Machine-learning estimates, not calculations

With ML-predicted DFT-HSE06, we obtain for a defect pair of an In dopant on a W site and a Sc dopant on a W site (InW–ScW) in 2H-WSe$_{2}$ (remark: shallow levels aren't counted) a transition level ε(-/2-) measured from the VBM of 0.97 eV.
Calculations on a defect pair of a Ga dopant on a Zr site and a Li dopant on a Zr site (GaZr–LiZr) in monoclinic ZrO$_{2}$ (P2$_{1}$/c, No. 14) with ML-predicted DFT-HSE06 (remark: shallow levels aren't counted) yield a transition level ε(-/2-) measured from the VBM of 1.33 eV.
With estimated DFT-HSE06, we obtain for a defect pair of a Sb dopant on an Al site and a Zr dopant on an Al site (SbAl–ZrAl) in alpha-Al$_{2}$O$_{3}$ (R$\bar{3}$c, No. 167) a binding energy (energy released on pairing) for Fermi energy at mid-gap of -0.26 eV.
Calculations on Li on Ge's site next to interstitial Cu in alpha-quartz GeO2 (P3121) with ML-DFT-HSE06 yield a binding energy (energy released on pairing) for ($\mathrm{Li_{Ge}}$–$\mathrm{Cu_{i}}$) (q = -1) formed from $\mathrm{Li_{Ge}}$ (q = -2) + $\mathrm{Cu_{i}}$ (q = +1) of 3.38 eV.
Calculations on Cl on Si's site next to Ti on Si's site in 4H-SiC (P63mc) with ML-DFT-HSE06 (remark: shallow levels aren't counted) yield a transition level ε(2+/+) measured from the VBM of 1.19 eV.
Calculations on a defect pair of a Be dopant on a Zn site and a Te vacancy defect (BeZn–VTe) in Te1 Zn1 (F$\bar{4}$3m, No. 216) with ML-estimated DFT-HSE06 yield a binding energy (energy released on pairing) for ($\mathrm{Be_{Zn}}$–$\mathrm{Vac_{Te}}$) (q = +2) formed from $\mathrm{Be_{Zn}}$ (q = 0) + $\mathrm{Vac_{Te}}$ (q = +2) of 0.09 eV.
Calculations on a defect pair of a Ca dopant on a Ga site and a Sn dopant on a Zn site (CaGa–SnZn) in Ga1 In1 O4 Zn1 (P2/m, No. 10) (ordered alloy) with ML-DFT-HSE06 yield a binding energy (energy released on pairing) for ($\mathrm{Ca_{Ga}}$–$\mathrm{Sn_{Zn}}$) (q = +1) formed from $\mathrm{Ca_{Ga}}$ (q = -1) + $\mathrm{Sn_{Zn}}$ (q = +2) of 0.74 eV.
With ML-estimated DFT-HSE06, we obtain for a defect pair of a Se dopant on an O site and a Si dopant on a Hf site (SeO–SiHf) in monoclinic HfO$_{2}$ (P2$_{1}$/c, No. 14) a binding energy (energy released on pairing) for Fermi energy at the conduction band edge of 1.16 eV.
With ML-predicted DFT-r2SCAN, we obtain for interstitial As ($\mathrm{As_{i}}$) diffusion in cuprite Cu$_{2}$O (Pn$\bar{3}$m, No. 224) (+3 charge state) a migration barrier of 0.92 eV.
Calculations on a defect pair of a Mg dopant on a Zn site and the Ni interstitial ($\mathrm{Mg_{Zn}}$–$\mathrm{Ni_{i}}$) in wurtzite ZnO (P6$_{3}$mc, No. 186) with estimated DFT-HSE06 (remark: shallow levels aren't counted) yield a transition level ε(+/0) measured from the VBM of 2.26 eV.
Calculations on Ru migration by the interstitial mechanism in InP (F-43m) (zinc-blende, charge 0) with surrogate DFT-r2SCAN yield a migration barrier of 0.92 eV.
Calculations on a defect pair of the Co interstitial and interstitial Ga ($\mathrm{Co_{i}}$–$\mathrm{Ga_{i}}$) in wurtzite GaN (P6$_{3}$mc, No. 186) with surrogate DFT-HSE06 yield a binding energy (energy released on pairing) for neutral pair from neutral constituents of 0.67 eV.
Calculations on a defect pair of a Ti dopant on a Ga site and a Ti dopant on a Ga site (TiGa–TiGa) in β-Ga$_{2}$O$_{3}$ (C2/m, No. 12) with ML-DFT-HSE06 yield a binding energy (energy released on pairing) for ($\mathrm{Ti_{Ga}}$–$\mathrm{Ti_{Ga}}$) (q = +2) formed from $\mathrm{Ti_{Ga}}$ (q = +1) + $\mathrm{Ti_{Ga}}$ (q = +1) of -0.31 eV.
Calculations on Hf migration by the interstitial mechanism in WS2 (P63/mmc) (bulk 2H, charge +2) with ML-predicted DFT-r2SCAN yield a migration barrier of 1.56 eV.
With ML-estimated DFT-r2SCAN, we obtain for vanadium migration by the vacancy mechanism in TiN (Fm-3m) (rock-salt, on N's site, paired with a vacancy of N) a migration barrier of 3.66 eV.
Calculations on a defect pair of a W dopant on an Al site and a N vacancy defect (WAl–VN) in wurtzite AlN (P6$_{3}$mc, No. 186) with ML-predicted DFT-HSE06 (remark: shallow levels aren't counted) yield a transition level ε(0/-) measured from the VBM of 4.12 eV.
Calculations on S on O's site next to interstitial H in rutile TiO2 (P42/mnm) with ML-predicted DFT-HSE06 yield a binding energy (energy released on pairing) for ($\mathrm{S_{O}}$–$\mathrm{H_{i}}$) (q = 0) formed from $\mathrm{S_{O}}$ (q = 0) + $\mathrm{H_{i}}$ (q = 0) of -0.04 eV.
Calculations on a defect pair of an Al dopant on a Sc site and the C interstitial ($\mathrm{Al_{Sc}}$–$\mathrm{C_{i}}$) in bixbyite Sc$_{2}$O$_{3}$ with surrogate DFT-HSE06 yield a binding energy (energy released on pairing) for ($\mathrm{Al_{Sc}}$–$\mathrm{C_{i}}$) (q = 0) formed from $\mathrm{Al_{Sc}}$ (q = 0) + $\mathrm{C_{i}}$ (q = 0) of 0.86 eV.
Calculations on interstitial Sb ($\mathrm{Sb_{i}}$) diffusion in rocksalt MgO (Fm$\bar{3}$m, No. 225) (+1 charge state) with estimated DFT-HSE06 yield a migration barrier of 0.85 eV.
With ML-estimated DFT-HSE06, we obtain for As on O's site next to Hf on Si's site in α-quartz SiO2 (P3221) a binding energy (energy released on pairing) for ($\mathrm{As_{O}}$–$\mathrm{Hf_{Si}}$) (q = 0) formed from $\mathrm{As_{O}}$ (q = 0) + $\mathrm{Hf_{Si}}$ (q = 0) of 0.4 eV.
With ML-estimated DFT-HSE06, we obtain for a defect pair of a Ni dopant on a Ga site and a Zn dopant on a Ga site (NiGa–ZnGa) in CuAu-type InGaAs$_{2}$ (ordered alloy) (remark: shallow levels aren't counted) a transition level ε(-/2-) measured from the VBM of 0.2 eV.
Calculations on a defect pair of a Cd dopant on a Ce site and the vanadium interstitial in ceria (CeO$_{2}$) (Fm$\bar{3}$m, No. 225) with ML-estimated DFT-HSE06 yield a binding energy (energy released on pairing) for Fermi energy at mid-gap of 1.9 eV.
With estimated DFT-HSE06, we obtain for a defect pair of a Cd dopant on a Si site and the H interstitial ($\mathrm{Cd_{Si}}$–$\mathrm{H_{i}}$) in sinoite (Si$_{2}$N$_{2}$O) a binding energy (energy released on pairing) for ($\mathrm{Cd_{Si}}$–$\mathrm{H_{i}}$) (q = 0) formed from $\mathrm{Cd_{Si}}$ (q = -1) + $\mathrm{H_{i}}$ (q = +1) of 1.76 eV.
With ML-predicted DFT-r2SCAN, we obtain for Sn migration by the interstitial mechanism in ZnSe (F-43m) (zinc-blende, charge 0) a migration barrier of 0.69 eV.
Calculations on a defect pair of Mg on a lattice site and Pd on a lattice site (MgSi–PdSi) in diamond cubic Si (Fd$\bar{3}$m, No. 227) with surrogate DFT-HSE06 yield a binding energy (energy released on pairing) for ($\mathrm{Mg_{Si}}$–$\mathrm{Pd_{Si}}$) (q = 0) formed from $\mathrm{Mg_{Si}}$ (q = 0) + $\mathrm{Pd_{Si}}$ (q = 0) of 2.17 eV.
With ML-DFT-HSE06, we obtain for a defect pair of a Ni dopant on an Y site and a W dopant on an Y site (NiY–WY) in cubic Y$_{2}$O$_{3}$ (Ia$\bar{3}$, No. 206) (remark: shallow levels aren't counted) a transition level ε(2+/+) measured from the VBM of 2.54 eV.
Calculations on N on C's site next to interstitial F in C (Fd-3m) with surrogate DFT-HSE06 (remark: shallow levels aren't counted) yield a transition level ε(-/2-) measured from the VBM of 5.21 eV.